Calculated results with some random noise added

- quartz (SiO2) in P3221, F at a site normally held by O directly beside S substituting for O: approximate HSE06 (remark: F_O–S_O(+1) has rearranged away from the named sites) +1/-1 ionization level above the VBM 5.19 eV
- monoclinic HfO2 in P21/c, Zr substituting for Hf and the La_Hf substitutional defect side by side: approximate HSE06 binding energy (positive if they attract) (La_Hf(0) + Zr_Hf(0) → La_Hf–Zr_Hf(0)) -0.08 eV
- wurtzite GaN in P63mc, P substituting for N next to Sc on the Ga site: approximate HSE06 transition level above valence band (+1/0) 0.64 eV
- α-Al2O3, Ga at a site normally held by Al in the first coordination shell of substitutional Zr on the Al site: approximate HSE06 (remark: some electrons of Ga_Al–Zr_Al(-2) may be the host's own) transition level above valence band (-1/-2) 7.82 eV
- diamond cubic Si in Fd-3m, B_Si-S_Si complex: approximate HSE06 ε(+1/0) − E_V 1.03 eV
- ZB GaAs, one C atom in place of a host As atom directly beside S at a site normally held by As: approximate HSE06 binding energy with the Fermi level at the conduction band's bottom 0.51 eV
- bulk 2H-MoS2, Ti_Mo-V_S complex: approximate HSE06 transition level above valence band (-1/-2) 1.28 eV
- 4H-SiC in P63mc, C_Si-Sc_Si pair: approximate HSE06 neutral complex dissociation energy 0.94 eV